Neural-network predictions

At the ML-r²SCAN, from the Fermi surface level, Ca4Rh2Zn3 (C2/m) shows a mean plasma frequency of 3.34 eV.
At the ML-RPBE level, the (001) facet of WTl3O7 (Cmcm, No. 63) shows a DFT (RPBE) adsorption energy for O* of 2.79 eV.
According to ML-r2SCAN meta-GGA, amorphous Si0.58Sc0.42O1.51N0.187 (remark: a learned potential made the glass) has an estimated energy gap including band tails of 3.59 eV.
At the ML-r²SCAN+rVV10 level, ordered BeTe0.5S0.5 (I-42d, No. 122) shows an orientation-averaged linear expansion coefficient α(300 K) of 7.6 10⁻⁶/K.
According to ML-r²SCAN with hybrid band edges, the interface between amorphous In2O3 and Si (remark: a learned potential made the glass; this method failed a lab check) has a conduction band discontinuity (barrier for electrons) of -1.58 eV.
At the ML-r2SCAN meta-GGA level, ordered Al5Sn1.5Si1.5 (P-62m, No. 189) shows an estimated band gap Eg of 0.00 eV.
At the ML-HSE06 + spin-orbit coupling level, the AlP0.8125As0.1875/Al0.9375In0.0625P interface, strained to GaAs (001) (remark: this method failed a lab check) shows a CBM of In0.0625Al0.9375P relative to AlAs0.1875P0.8125 of -0.01 eV.
At the ML-r2SCAN meta-GGA level, ThRaN2 (P63/mmc, No. 194) shows an electron effective mass of 0.39 mₑ.
At the ML-GGA-PBEsol level, In2Pd5U (I4/mmm, No. 139) shows an electrical resistivity at 300 K of 26.1 μΩ·cm.
At the ML-r²SCAN+rVV10 level, amorphous Si75Zr25 oxynitride with 50% N (remark: a learned potential made the glass) shows an elastic modulus of 146 GPa.
At the ML-r²SCAN with HSE06 band edges level, a vacancy on the Si sublattice (V_Si) in ordered ZrPtSn0.5Si0.5 (Cc, No. 9) (remark: further charges may be stable) shows a (+1/0) defect level above the top of the valence band of 0.40 eV.
At the ML-r2SCAN meta-GGA level, ordered CaAl0.5Ga0.5Cu2Pt (C2, No. 5) shows an estimated band gap Eg of 0.00 eV.
At the ML-r²SCAN+rVV10 with HSE06 band edges level, Sn replacing S (Sn_S) in boron disulfide (BS2) (P21/c, No. 14) (at the allowed chemical potentials that minimize its formation energy) (remark: further charges may be stable) shows a ΔHf (EF = E_VBM + Eg/2) of 2.32 eV.
At the ML-r²SCAN+rVV10 level, Ga(010) on LaInO3(100) (orthorhombic perovskite structure) (remark: this method failed a lab check) shows an interface separation energy of 1.44 J/m2.
According to an ML model of a dielectric-dependent hybrid + spin-orbit coupling, the NaSbO3/AgNb0.75Ta0.25O3 interface, strained to BiAl0.75Sc0.25O3 (001) (remark: this method failed a lab check) has a VBM of NaSbO3 relative to AgTa0.25Nb0.75O3 of -1.87 eV.
According to ML-r2SCAN meta-GGA, the (01-11) surface of SrHfAs2 (P3m1) has a specific surface energy of 0.66 J/m2.
At the ML-HSE06 hybrid DFT level, the (10-14) surface of NaTaF6 (R-3) (from the bulk band edges) shows an ionisation energy of 11.74 eV.
At the ML-r²SCAN+rVV10 level, HgCdLu2As2SO (P63/m, No. 176) shows an estimated band gap Eg of 0.70 eV.
According to ML-r²SCAN with HSE06's shift, amorphous Si68In32 oxide (remark: a learned potential made the glass; this method failed a lab check) has an estimated Eg (Tauc) of 4.18 eV.
At the ML-r²SCAN+rVV10 with HSE06 band edges level, monolayer α-In2Se3 (octahedral In down) on ZrN(100) (remark: this method failed a lab check) shows an electron barrier height of -0.46 eV.
At the ML-r2SCAN meta-GGA level, Ag5GaTl4Mg6Ba (C2/m, No. 12) shows a Drude plasma frequency of 4.50 eV.
According to ML-r²SCAN, quasi-harmonic to first order, AlIr2ZrLa (I-4m2, No. 119) has a r²SCAN orientation-averaged coefficient of linear thermal expansion at 300 K of 8.5 10⁻⁶/K.
At the ML-r²SCAN+rVV10 with HSE06 band edges level, tetragonal PdSe(100) grown on rhombohedral LaAlO3(10-14) shows a VBM of PdSe relative to LaAlO3 of 2.11 eV.
At the ML-r2SCAN meta-GGA level, Ca7PtAu9 (P4/mmm) shows a Drude plasma frequency of 4.93 eV.